Compound  Symmetry  Method  Interband contribution to ε2 at 0.5 eV
Pt13W3  P3m1  ML-DFT (r2SCAN)  131